Estimates for ideal, clean interfaces

surrogate r²SCAN+rVV10 gives tetragonal Gd₂BiO₂(001)/cubic potassium magnesium fluoride (100) (remark: this method failed a lab check: work of separation) a work of separation of 1.36 J/m². surrogate r²SCAN+rVV10 predicts that Pm-3m NdCd(110) on I-42d AgAlS2(110) (remark: this method failed a lab check: work of separation) has a work of separation of 1.51 J/m². surrogate r²SCAN+rVV10 predicts that P63/mcm Ti5Si3(10-10) on P63/mmc PdTe(0001) has a work of separation of 3.97 J/m². surrogate r²SCAN+rVV10 gives tetragonal Zr₃Ge(100)/tetragonal NbPd₃(001) a work of separation of 4.03 J/m². surrogate r²SCAN+rVV10 gives TiAl(101) on Si-ended V3Si(111) (A15 structure) (remark: this method has passed no lab check, and failed one on pairs that react) a work of separation of 3.5 J/m². surrogate r²SCAN+rVV10 gives F-43m AlP(100) on R-3c AlF3(01-12) a work of separation of 0.62 J/m². surrogate r²SCAN+rVV10 predicts that P41212 Ti5Si4(101) on Pm-3n V3Ge(110) has a work of separation of 4.77 J/m². surrogate r²SCAN+rVV10 gives hexagonal Hf₅Al₃N(101̄1)/cubic SrMg(110) a work of separation of 1.91 J/m². surrogate r²SCAN+rVV10 gives Pnma SrNbO3(100) on P63/mmc PtSn(10-10) a work of separation of 1.65 J/m². surrogate r²SCAN+rVV10 predicts that cubic LaMg₃(111)/rhombohedral thorium(IV) nitride (0001) (remark: this method failed a lab check: work of separation) has a work of separation of 1.39 J/m². surrogate r²SCAN+rVV10 gives rhombohedral silver thioarsenite (112̄0)/orthorhombic silicon diselenide (010) a work of separation of 0.34 J/m². surrogate r²SCAN+rVV10 gives tetragonal ditantalum boride (101)/tetragonal pentavanadium trisilicide (100) a work of separation of 5.24 J/m². surrogate r²SCAN+rVV10 predicts that titanium nitride (001) in contact with scheelite-structured calcium tungstate (112) (remark: this method failed a lab check: a work of adhesion's change between two substrates) has a work of separation of 0.75 J/m². surrogate r²SCAN+rVV10 gives tetragonal FeNi(001)/cubic rubidium fluoride (100) (remark: this method failed a lab check: work of separation) a work of separation of 0.44 J/m². surrogate r²SCAN+rVV10 gives Fm-3m Co2MnSn(111) on Fm-3m BaF2(111) (remark: this method failed a lab check: work of separation) a work of separation of 1.16 J/m². surrogate r²SCAN+rVV10 gives hexagonal barium aluminate (0001)/cubic strontium selenide (100) a work of separation of 1.26 J/m². surrogate r²SCAN+rVV10 predicts that P63mc GaN(10-10) on R-3m SrUO4(01-12) has a work of separation of 1.1 J/m². surrogate r²SCAN+rVV10 predicts that monoclinic Co₂Al₉(011)/hexagonal niobium diselenide (0001) has a work of separation of 1.49 J/m². surrogate r²SCAN+rVV10 predicts that orthorhombic zirconium digermanide (010)/cubic niobium-germanium(110) has a work of separation of 3.99 J/m². surrogate r²SCAN+rVV10 predicts that Cmcm V2B3(111) on Cmcm YSi(010) has a work of separation of 2.4 J/m². surrogate r²SCAN+rVV10 gives orthorhombic SrNbO₃(010)/orthorhombic lanthanum indate (001) (remark: this method failed a lab check: work of separation) a work of separation of 2.46 J/m². surrogate r²SCAN+rVV10 predicts that cubic Nb₃Au(111)/orthorhombic strontium hydride (001) (remark: this method failed a lab check: work of separation) has a work of separation of 1.83 J/m². surrogate r²SCAN+rVV10 predicts that Ba(110) on LaGaO3(010) (orthorhombic perovskite structure) (remark: this method failed a lab check: a work of adhesion's change between two substrates) has a work of separation of 2.93 J/m². surrogate r²SCAN+rVV10 gives rhombohedral diyttrium carbide (0001)/trigonal platinum diselenide (0001) a work of separation of 2.8 J/m². surrogate r²SCAN+rVV10 predicts that rhombohedral NaScO₂(101̄4)/rhombohedral copper indium oxide (011̄2) has a work of separation of 1.35 J/m². surrogate r²SCAN+rVV10 predicts that titanium dioxide (112) (I4₁/amd)/monoclinic yttrium tantalate (001) has a work of separation of 2.11 J/m². surrogate r²SCAN+rVV10 predicts that rhombohedral antimony(0001)/orthorhombic cesium peroxide (010) (remark: this method failed a lab check: work of separation) has a work of separation of 0.43 J/m². surrogate r²SCAN+rVV10 gives trigonal IrGe₄(0001)/cubic tantalum(111) a work of separation of 4.27 J/m². surrogate r²SCAN+rVV10 predicts that hexagonal osmium(0001)/cubic lithium antimonide (110) (remark: this method failed a lab check: work of separation) has a work of separation of 2.26 J/m². surrogate r²SCAN+rVV10 gives cubic actinium dihydride (111)/orthorhombic V₆Si₅(011) a work of separation of 1.79 J/m². surrogate r²SCAN+rVV10 predicts that cubic Sc₃InN(110)/orthorhombic Na₂PtO₂(001) (remark: this method failed a lab check: work of separation) has a work of separation of 1.9 J/m². surrogate r²SCAN+rVV10 predicts that tetragonal copper dialuminide (211)/tetragonal silver gallium telluride (110) (remark: this method failed a lab check: work of separation) has a work of separation of 1.05 J/m².